Crystal & Space group & Case & Theory & Remark & Result \\
\hline
ML antimonene/Re(0001) interface & - & - & ML-r2SCAN+rVV10 & - & rigid work of separation 1.6 J m-2 \\
amorphous TiHfAlOx (Ti:Hf:Al = 51:36:13) & - & - & ML-r²SCAN & a learned potential made the glass & static relative permittivity εr 22 \\
Sc4GaYTe2 & P2/m & - & ML-r²SCAN & - & plasma frequency 2.6 eV \\
K2HgCl4 & Pbam & - & ML-r2SCAN+rVV10 & - & electron effective mass 0.6 mₑ \\
amorphous AlLaSiTiOx (Al:La:Si:Ti = 62:14:13:11) & - & - & an ML model of a learned potential & - & specific mass 3.5 g/cm³ \\
SrCaY2SO4 & P-1 & - & ML-r²SCAN & - & static dielectric constant 15 \\
(5-1-43) Cr8Co surface & R-3 & - & ML-r²SCAN & - & E_surf 2.6 J m-2 \\
(11-20) Ti3V2Ge3 surface & P63/mcm & - & an ML model of the study of adsorption in HSE06 (starting from r2SCAN's structures) & - & energy of adsorption of CO from the Heyd–Scuseria–Ernzerhof (HSE06) functional -2.5 eV \\
Nd2InS & Cmcm & - & ML-GGA-PBEsol & - & electron-phonon resistivity at 300 K 54 μΩ·cm \\
amorphous SiTaOx (Si:Ta = 52:48) & - & - & ML-r2SCAN+rVV10 & a learned potential made the glass & formation energy relative to the pure elements -3.0 eV atom⁻¹ \\
(011) CaAg2GeS4 surface & I222 & - & ML-r²SCAN & - & E_surf 0.3 J m-2 \\
amorphous Al-Si-B-O-N (cation ratio Al:Si:B = 70:19:11, N/(N+O) = 0.24) & - & - & ML-r2SCAN+rVV10 & a learned potential made the glass & elastic modulus (E) 154 GPa \\
PaO(PO4) & C2/c & (110) surface & ML-r²SCAN & - & ionisation energy 8.3 eV \\
Y2NiPdO6 & P21/c & - & ML-HSE06, on the structure from r2SCAN+U & - & ε∞ 5.8 \\
Cs2MnBr4 & Pnma & - & ML-HSE & - & ε∞ 2.8 \\
Ba3Sc2H2O5 & I4/mmm & neutral vacant O site (VO), O-rich & ML-r²SCAN & - & formation energy E_f 6.4 eV \\
trigonal Er2O2Se(01-11)/cubic Si(100) & - & - & ML-r2SCAN+rVV10 & this method failed a lab check & interface separation energy 1.2 J m-2 \\
Li3La3As4 & I222 & - & ML-r2SCAN+D4 & - & direction-averaged phonon thermal conductivity of the isotopically pure crystal at room temperature from the Boltzmann transport equation with r2SCAN 2.8 W/mK \\
Cs12Ta3NO16 & I4/mmm & temperature: 300 & ML-r2SCAN+rVV10 & - & direction-averaged phonon thermal conductivity of the isotopically pure crystal at room temperature from the Boltzmann transport equation with r2SCAN 0.5 W/mK \\
InAlAs2(001)/Zr2Si interface & - & - & ML-r²SCAN & - & areal energy density of the interface 0.2 J m-2 \\
devitrite (Na2Ca3Si6O16) & - & - & ML-r2SCAN+U & - & predicted electronic band gap 5.3 eV \\
U2NpO6 & P-3m1 & - & ML-r2SCAN+U & - & B0 187 GPa \\
SmPdP & P-6m2 & - & ML-r²SCAN & - & plasma frequency 3.5 eV \\
AlN(000-1)/FeB4 interface & - & - & ML-r²SCAN & - & areal energy density of the interface 2.3 J m-2 \\